Approximate values from a learned model for real and hypothetical materials:

Crystal, Space group, Case, Method, Remark, Transition level ε(0/1+) measured from the VBM [eV]
ZnSe, P63mc, Se on Zn's site, ML-DD-RSH-CAM, further charges may be stable, 0.87
tungsten trioxide, "P21/m, no. 11", point defect H_i, ML-r²SCAN+rVV10 with HSE06 band edges, further charges may be stable, 2.85
Cd3ZnO4, Pmn21, interstitial Cd, ML-r²SCAN with HSE06 band edges, further charges may be stable, 1.25
K2PdP2S6, Pnma, interstitial S, ML-r²SCAN+rVV10 with HSE06 band edges, further charges may be stable, 0.39
Y3CuGeS7, "P63, no. 173", point defect Sb_Ge, ML-HSE06, further charges may be stable, 1.64
Ba2RhNbO6, Fm-3m, Rh on Nb's site, ML-HSE06, further charges may be stable, 0.16
LiMg2AlTe4, "I-42m, no. 121", point defect B_Al, ML-r²SCAN+rVV10 with HSE06 band edges, further charges may be stable, 0.38
InGaO3, "R-3, no. 148", point defect F_O, ML-r²SCAN with HSE06 band edges, further charges may be stable, 3.40
Ga2SiO5, "P321, no. 150", point defect V_Ga, ML-r²SCAN with HSE06 band edges, further charges may be stable, 1.59
Al2SnSe, "I-42d, no. 122", point defect V_Al, ML-r²SCAN with HSE06 band edges, further charges may be stable, 0.39
triphosphorus pentanitride, "C2/c, no. 15", point defect C_N, ML-DD-RSH-CAM, further charges may be stable, 0.37
Li3InSiN4, "P213, no. 198", point defect Mg_Li, ML-DD-RSH-CAM, further charges may be stable, 3.54
SrAu2O4, "I41/a, no. 88", point defect Y_Sr, ML-HSE06, further charges may be stable, 2.71
Rb2AgTaS4, "P212121, no. 19", point defect N_S, ML-r²SCAN+rVV10 with HSE06 band edges, further charges may be stable, 0.40
Zn2SeS, P-4m2, Al on Zn's site, ML-r²SCAN with HSE06 band edges, further charges may be stable, 2.72
strontium sulfate, "I41/a, no. 88", point defect V_O, ML-r²SCAN with HSE06 band edges, further charges may be stable, 1.98
Ba3Si2As4, C2/c, Mn on As's site, ML-r²SCAN+rVV10 with HSE06 band edges, further charges may be stable, 0.57
Ba4Sn3O10, "I4/mmm, no. 139", point defect Sb_Sn, ML-r²SCAN with HSE06 band edges, further charges may be stable, 3.11
foordite (tin niobate), -, point defect In_Sn, ML-r²SCAN with HSE06 band edges, further charges may be stable, 0.97
Ca2Fe2O5, Pm, interstitial Fe, ML-r²SCAN with HSE06 band edges, further charges may be stable, 2.70
YScSiO5, C2/c, O vacancy, ML-r²SCAN with HSE06 band edges, further charges may be stable, 4.79
Cu2HgGeS4, Pmn21, La on Hg's site, ML-DD-RSH-CAM, further charges may be stable, 1.63
CeHf3O8, P-1, Ce vacancy, ML-r²SCAN with HSE06 band edges, further charges may be stable, 1.16
RbSnF5, "Cmce, no. 64", point defect F_i, ML-r²SCAN with HSE06 band edges, further charges may be stable, 1.52
AgZn2InS4, "I-42m, no. 121", point defect Sr_Ag, ML-r²SCAN with HSE06 band edges, further charges may be stable, 2.15
Ca2PdSnO6, "P21/c, no. 14", point defect Pd_Ca, ML-HSE06, further charges may be stable, 1.44
pentabismuth heptaoxide nitrate, "P21/c, no. 14", point defect Th_Bi, ML-HSE06, further charges may be stable, 3.25
ordered Sc0.25Al0.75N, "Cm, no. 8", point defect O_N, ML-HSE06, further charges may be stable, 4.21
platinum disulfide, "P-3m1, no. 164", point defect C_S, ML-HSE06, further charges may be stable, 0.19
Ga4CO4, Cmc21, C vacancy, ML-DD-RSH-CAM, further charges may be stable, 3.14
ordered Sc0.125Ga0.875N, "Cm, no. 8", point defect Zr_Sc, ML-r²SCAN with HSE06 band edges, further charges may be stable, 3.37